Estimated by a model fitted to DFT

According to ML-predicted r2SCAN, indium hopping between interstitial positions in bulk 2H-tungsten disulfide (+1 charge state) has a migration barrier of 1.47 eV.
According to ML-estimated HSE06, the niobium–boron complex (Nb(Hf)–B(Hf)) in monoclinic hafnium oxide (remark: shallow levels aren't counted) has a transition level above valence band (+2/+1) of 0.47 eV.
According to ML-predicted HSE06, the zirconium–hafnium complex (Zr(Ga)–Hf(Ga)) in zinc-blende gallium antimonide (F-43m) has a binding energy (positive if they attract) (Hf_Ga(+1) + Zr_Ga(+1) + 2 e⁻ → Hf_Ga–Zr_Ga(0)) of -0.04 eV.
At the ML-predicted HSE06 level, the iron–nitrogen complex (Fe(i)–N(Si)) in c-silicon shows a binding energy (positive if they attract) (N_Si(0) + Fe_i(+1) → N_Si–Fe_i(+1)) of 1.02 eV.
According to estimated HSE06, the nickel–fluorine complex (Ni(i)–F(i)) in hexagonal gallium nitride (remark: shallow levels aren't counted) has a transition level above valence band (0/-1) of 2.36 eV.
At the estimated HSE06 level, Be on Zn's site next to Li on Zn's site in zinc-blende ZnSe (F-43m) shows a binding energy (positive if they attract) (Be_Zn(0) + Li_Zn(-1) → Be_Zn–Li_Zn(-1)) of 0.04 eV.
At the ML-HSE06 level, the silicon–magnesium complex (Si(O)–Mg(Ti)) in anatase (titanium dioxide) (remark: shallow levels aren't counted) shows a transition level above valence band (+4/+2) of 2.58 eV.
According to ML-predicted HSE06, V(Si)-mediated Mo(Si) diffusion in 4H-silicon carbide (+1 charge state) has a migration barrier of 5.59 eV.
At the ML-predicted HSE06 level, Pt on C's site next to interstitial Li in C (Fd-3m) (remark: shallow levels aren't counted) shows a transition level above valence band (0/-1) of 3.21 eV.
According to surrogate HSE06, the iron–zirconium complex (Fe(i)–Zr(Si)) in beta-silicon nitride (P63/m) (remark: shallow levels aren't counted) has a transition level below conduction band (-1/-2) of 0.87 eV.
At the ML-predicted HSE06 level, the vacancy–arsenic complex (V(O)–As(O)) in monoclinic zirconia (remark: shallow levels aren't counted) shows a transition level above valence band (+7/+5) of 1.37 eV.
At the ML-estimated HSE06 level, the chlorine–arsenic complex (Cl(O)–As(Be)) in wurtzite beryllium oxide shows a binding energy (positive if they attract) (As_Be(-1) + Cl_O(-1) → As_Be–Cl_O(-2)) of 3.55 eV.
According to estimated HSE06, the tungsten–boron complex (W(Al)–B(Al)) in 2H-aluminum nitride (remark: shallow levels aren't counted) has a transition level above valence band (+1/0) of 3.91 eV.
According to ML-predicted HSE06, the oxygen–carbon complex (O(i)–C(La)) in A-lanthanum oxide has a binding energy (positive if they attract) (Fermi level at mid-gap) of 1.36 eV.
At the estimated HSE06 level, the yttrium–chlorine complex (Y(Ga)–Cl(O)) in beta-gallium oxide shows a binding energy (positive if they attract) (Cl_O(+1) + Y_Ga(0) → Cl_O–Y_Ga(+1)) of -0.15 eV.
According to surrogate HSE06, the oxygen–iron complex (O(i)–Fe(Zr)) in monoclinic ordered Hf0.5Zr0.5O2 (Pc) (compositionally ordered alloy) (remark: shallow levels aren't counted) has a transition level above valence band (-1/-3) of 2.45 eV.